However they are worded, all statements below give machine-learned estimates of the named method's results, not calculations or measurements. Some random noise has been added.

At the ML-DFT (r2SCAN) level, the best-site segregation energy for Cr at an interstitial site at the junction of a-Y2O3 and Si(001) (remark: an idealized interface; a learned potential made the glass) is about -0.1 eV.
The table lists the ML-r²SCAN+rVV10 interfacial work of separation for W(110)/LaScO3(100) (orthorhombic perovskite structure) with S at an areal density of 10.9 nm^-2 between film and substrate (remark: this method failed a lab check: a work of adhesion's change between two substrates) as 0.8 J/m².
If ML-DFT (r2SCAN) is used for substitutional Ge at the buried interface of Er2Pt-covered Si(001) (remark: an idealized interface), the resulting segregation energy (final minus initial energy as the dopant leaves the semiconductor interior for the best interface site) is 0.3 eV.
This section concerns a defect pair of the Al self-interstitial and interstitial Ti (Al(i)–Ti(i)) in rhombohedral perovskite LaAlO3, whose pairing energy for neutral pair from neutral constituents (positive = bound) in ML-hybrid DFT (HSE06) is 0.9 eV.
We consider H at an interstitial site added to the dopant-decorated vacancy GeV in silicon (remark: all defects neutral), for which the ML-hybrid DFT (HSE06) interstitial trapping energy is 2.59 eV.
Estimated impurity-modified work of separation for an overlayer of Nb(110) on Nb2O5(111) (B-type pentoxide structure) with a sheet density of 6.9e14 N atoms per cm² at the buried interface (remark: not checked against measurements) (ML-DFT (r2SCAN)): 1.0 J/m².
